amorphous SiO2/HfO2 with an oxide layer of 75% Tb and 25% B | ML-DFT-r2SCAN (remark: a learned potential made the glass; this method failed a lab check; the HfO2 is largely crystalline) | ΔVt: -0.33 V